Estimated by a model fitted to DFT

1. monoclinic ZrO2, first-neighbour pair formed by an extra Cu atom between lattice sites and Ba occupying one Zr site: ML-estimated HSE06 (remark: shallow levels aren't counted) ε(0/-1) above the valence band maximum 2.72 eV
2. diamond (C), complex of germanium substituting for carbon and a Pt_C substitution: surrogate HSE06 (remark: shallow levels aren't counted) transition level above valence band (+1/0) 1.54 eV
3. β-Si3N4, Ca_Si-P_Si pair: ML-predicted HSE06 (remark: shallow levels aren't counted) transition level above valence band (0/-1) 1.34 eV
4. polar orthorhombic HfO2, extra, interstitial O atom beside W on the Hf site: ML-estimated HSE06 (remark: shallow levels aren't counted) position of the -1/-2 level above the VBM 3.98 eV
5. wurtzite GaN (P63mc), Y_Ga substitutional defect and substitutional Cd on the Ga site side by side: estimated HSE06 (remark: shallow levels aren't counted) thermodynamic 0/-1 level above the valence band 0.5 eV
6. zircon, ZrSiO4, substitutional Mo on the Zr site directly beside a single N interstitial: ML-estimated HSE06 (remark: shallow levels aren't counted) ε(+5/+4) referenced to the valence band edge 0.05 eV
7. hafnon (HfSiO4), Ni on Hf's site next to Y on Si's site: ML-HSE06 (remark: shallow levels aren't counted) transition level above valence band (-2/-3) 2.71 eV
8. 4H-SiC, Ga_Si-N_i complex: ML-predicted HSE06 (remark: shallow levels aren't counted) (0/-1) level measured from the valence band maximum 1.75 eV